* K$_{4}$Pa$_{3}$UO$_{12}$ (space group Im-3m): ML-HSE06 electronic permittivity 3.8
* Ra6In6Cu2As2O23 (space group I-4m2): ML-HSE06, on the structure from r2SCAN+rVV10 electronic permittivity in HSE06 4.4
* AsPdO2F3 (space group I4/mmm): ML-r2SCAN and HSE06 electronic permittivity 3.1
* Sr$_{3}$Co$_{4}$O$_{9}$ (space group P-1): ML-r2SCAN0 electronic permittivity 4.4